Estimates, from a fitted model

# ML-estimated highest phonon frequency [THz]; ML-estimated linear expansion coefficient [ppm/K]; ML-estimated Debye temperature Θ_D [kelvin]
CrVO3 20.2, 9.1, 593
RbCsPtC2 53.6, 21.5, 180
CeCuP2 9.35, 13.1, 334
Ca0.97Cu0.03H4C2O6 93.6, 19.6, 400
EuAg6As2 (space group P4/mmm) 5.69, 21.2, 176
KSeCAs 42.1, 32.8, 158
MgV2Cl5 11.0, 21.1, 266
As2H10C2Se2O7 90.5, 27.6, 248
La1.83Ba0.17NiO4 21.3, 12.7, 389
Cd2GeS4 12.0, 7.9, 236
orthorhombic Rb2Sb3 (space group #69) 5.80, 27.9, 138
Na3KIr2O6 18.6, 18.5, 337
Sr0.9Ca0.1HBr 25.1, 25.7, 250
RbRhS2 10.6, 13.1, 296
YAl3Nd4O12 22.7, 8.8, 541
Sr2NdTaGeO8 25.4, 8.3, 413